Crystal & Symmetry & Theory & Elastic stiffness C11 [GPa] \\
\hline
Cl2 Ni1 O8 & R-3 & ML-r2SCAN+rVV10 & 62 \\
As2 Cu1 Li2 Sn1 & P4_2 & ML-DFT-r2SCAN & 89 \\
YCr3SiNi15Os & P3 & ML-DFT-r2SCAN & 323 \\
As3 Ba1 La4 O2 Sr1 & I4/mmm & ML-r2SCAN+rVV10 & 138 \\
Hg2 Mg1 Se3 & Fdd2 & ML-r2SCAN+rVV10 & 72 \\
Hf3Co6Si4Ge4 & Pmma & ML-DFT-r2SCAN & 339 \\
SrY2O4 & Pnma & ML-DFT-r2SCAN & 211 \\
Al3 Ge2 Ti1 Zr3 & P-62m & ML-DFT-r2SCAN & 199 \\
La4Ag3P8Ru2Pt3 & P2 & ML-DFT-r2SCAN & 198 \\
O3 S1 & Ama2 & ML-r2SCAN+rVV10 & 40 \\
Au2 Ca6 Cu1 Pt1 & R3 & ML-DFT-r2SCAN & 59 \\
B1 O5 W3 & P2/m & ML-r2SCAN+U & 313 \\